Machine-learned estimates follow: all values approximate what the named method would give, and none is a calculation or measurement. Some random noise has been added.

The ML-predicted hybrid DFT (HSE06) prediction for the binding energy (positive if they attract) (between neutral defects) of substitutional Te on the As site adjacent to substitutional O on the As site (Te_As–O_As) in cubic GaAs is 0.5 eV.
For the Ca5Au3/Ge(111) heterointerface hosting the Mn_i defect (remark: an idealized interface), we find the ML-predicted DFT (r2SCAN) segregation energy to be -0.7 eV.
Within ML-predicted DFT (r2SCAN), the interfacial segregation energy for S on a host lattice site sitting between the Y (hcp) film and the Ge(111) surface (remark: an idealized interface) comes to -5.0 eV.
Density functional theory with ML-predicted hybrid DFT (HSE06) puts the binding energy (positive if they attract) (between neutral defects) for the Au–S complex (Au_i–S_i) in 2H-WS2 at 0.5 eV.
Property: association energy for neutral pair from neutral constituents (energy released on pairing); system: the Cl-Te pair (Cl_i–Te_O) in rutile titanium dioxide; ML-predicted hybrid DFT (HSE06) value: about 1.2 eV.
In the case of the Cu3Au(111)-on-MgO(001) interface carrying O impurities at 3.0e14 cm⁻² (remark: this method failed a lab check: a work of adhesion's change between two substrates), the work of separation from ML-predicted r²SCAN+rVV10 is 0.9 J/m2.
System: a pair of adjacent defects in 1L-MoTe2 comprising H on the Mo sublattice and an extra Cu atom on the monolayer; functional: ML-predicted hybrid DFT (HSE06); neutral binding energy (referenced to the two isolated neutral defects, positive if pairing is favoured): 2.2 eV.
The ML-predicted DFT (r2SCAN) prediction for the separation energy per unit area (after relaxation, impurity kept on the side that minimizes the energy) of the interface between Cr(110) and rutile-type TiO2(100) containing C at 0.42 monolayer coverage (remark: not checked against measurements) is 1.3 J/m2.
Question: For Mo(110) bonded to AlPO4(10-12) with 6.7e14 C atoms per square centimetre in between (remark: not checked against measurements), what is the work of separation (relaxed separated slabs minus the joined interface, per unit area, with the impurity on its preferred side) in ML-predicted DFT (r2SCAN)? Answer: 0.30 J/m2.
For an Au–Ag defect pair (Au_i–Ag_i) in zinc-blende GaAs (F-43m, No. 216), ML-predicted hybrid DFT (HSE06) gives the binding energy Eb (neutral defects, > 0 is attractive) as 1.54 eV.
Method: ML-predicted DFT (r2SCAN); property: dopant segregation energy (best interface site relative to the semiconductor interior, negative if the interface is preferred); structure: Al occupying one Si site at the interface of Si(001) with an overlayer of Ti5Sn3 (remark: an idealized interface); value: about -1.3 eV.
If ML-predicted hybrid DFT (HSE06) is used for W_Ge–Na_Ge in diamond-cubic Ge, the resulting Eb (neutral defects, energy released on pairing) is about 1.9 eV.
The ML-predicted DFT (r2SCAN) functional places the relaxed work of separation (cost per unit area of detaching the film, with the impurity on the more favourable face) for the Cr(110)/TiN(110) stack with 5.3 atoms/nm² of Mn between the layers (remark: not checked against measurements) at about 5.0 J/m2.
The interfacial segregation energy (energy at the preferred interface site, taking the semiconductor interior as zero) that ML-predicted DFT (r2SCAN) assigns to the O_i defect located at the Si(001)/PtIn2 boundary (remark: an idealized interface) is -0.5 eV.
The binding energy (> 0 is attractive) for neutral defects that ML-predicted hybrid DFT (HSE06) assigns to Re on Ge's site next to Ru on Ge's site in zinc-blende SiGe (F-43m, an ordered alloy) is 0.5 eV.
ML-predicted DFT (r2SCAN) | the Rh(111)/Pt-terminated PtCoO2(0001) interface with 4.2 Zr atoms per square nanometre (remark: not checked against measurements) | work of adhesion (energy per area to part the interface into relaxed surfaces, leaving the impurity where the energy is lower) | 3.8 J/m2
The ML-predicted hybrid DFT (HSE06) value of the binding energy (positive if they attract) (between neutral defects) for a complex of Ge on a lattice site and Ru on a lattice site in Si (silicon) is about 0.0 eV.
Method: ML-predicted hybrid DFT (HSE06); property: pairing energy (energy cost of separating the pair) for neutral pair from neutral constituents; structure: silicon-site nitrogen paired with the carbon interstitial (N_Si–C_i) in zinc-blende SiGe (ordered alloy structure); value: 2.7 eV.
